ML-r2SCAN+rVV10 predicts that SrLa2Te4 (strontium lanthanum telluride) (Pnma, no. 62) has a hole effective mass mp* of 0.78 m₀.
ML-r2SCAN predicts that the (310) surface of Zr2TaGa (Fm-3m) has a specific surface energy of 1.88 J m-2.